These calculated values have been blurred a little, so none is exact.

The approximate PBE0 prediction for the (+/0) CTL above the VBM of an O–Ti defect pair (O_N–Ti_Al) in AlN is about 4.4 eV.
Checked the approximate PBE0 (+/−) CTL above the VBM for a Ca–N defect pair (Ca_La–N_O) in rhombohedral LaAlO3 (No. 167) (remark: the host may rearrange around Ca_La–N_O(+1)) and got about 1.9 eV.
For the n-type Schottky barrier height for Y5Si3 on Si(111), with segregated Se (remark: this method failed its lab check), the approximate r2SCAN with HSE06 band edges value is 0.02 eV.
System: a Ba–Ba defect pair (Ba_Hf–Ba_Hf) in monoclinic HfO2 (remark: Ba_Hf–Ba_Hf(-2) has rearranged away from the named sites); functional: approximate r²SCAN; metastable (−/2−) CTL above the VBM: about 0.81 eV.
What does approximate r2SCAN+rVV10 give for the unrelaxed work of adhesion of ML phosphorene supported on Sn (100)? 0.46 J/m².
System: a Ga–vacancy defect pair (Ga_Zr–V_O) in m-ZrO2; functional: approximate HSE06; pairing energy (Ga_Zr^{-} + V_O^{-} ⇌ (Ga_Zr-V_O)^{2-}, > 0 is attractive): 1.51 eV.
Within the approximate r²SCAN approximation, the metastable (−/2−) CTL above the VBM for a C–F defect pair (C_O–F_i) in alpha-quartz SiO2 (No. 154) (remark: C_O–F_i can rearrange into a lower defect) takes the value about 5.9 eV.
In this work, the p-type Schottky barrier height for the Os/Cd2SeTe (110) contact (remark: this method failed a lab check: a barrier's change between two contacts on one III–V crystal; this method failed a lab check: a barrier's change between two nitrides or other such compounds on Si or Ge) at the approximate r2SCAN with HSE06 band edges level is 1.62 eV.
The approximate HSE06 functional places the pairing energy (neutral defects, > 0 is attractive) for a Ge–Mg defect pair (Ge_Al–Mg_Al) in alpha-Al2O3 (No. 167) at about 5.9 eV.
For the (−/2−) CTL above the VBM of a Sc–vacancy defect pair (Sc_Hf–V_O) in monoclinic HfO2, approximate HSE06 yields 5.6 eV.
The approximate PBE0 number for the (+/0) CTL above the VBM of a F–In defect pair (F_O–In_Sn) in rutile SnO2 (No. 136) is about 0.2 eV.
In approximate r²SCAN, the unrelaxed W_sep associated with Ni3La on amorphous SiO2 (remark: a learned potential made the glass) is 1.54 J/m².
What does approximate HSE06 give for the (2+/+) CTL below the CBM of an As atom occupying a Si lattice site adjacent to a vanadium atom occupying a Si lattice site in 4H-SiC? about 2.03 eV.
The conduction band offset E_c(In2Se3-oct) − E_c(SbI3) for the 2D heterostructure In2Se3-oct/SbI3, according to approximate r2SCAN+rVV10 with HSE06 band edges, is -1.03 eV.
The approximate HSE06 data give the (+/0) CTL below the CBM for a B–C defect pair (B_Si–C_i) in 4H-SiC as about 1.4 eV.
In the case of interstitial Pd (Pd_i) diffusion in ordered ferroelectric HfZrO4 (q = +2), the upper limit on E_mig for 3D diffusion from approximate r²SCAN is about 3.7 eV.
According to approximate HSE06, the pairing energy (Al_Si^{+} + Al_Si^{+} ⇌ (Al_Si-Al_Si)^{2+}, > 0 is attractive) for Al on Si's site next to Al on Si's site in HfSiO4 (I41/amd) (remark: the host may rearrange around Al_Si–Al_Si(+2)) equals about 1.2 eV.
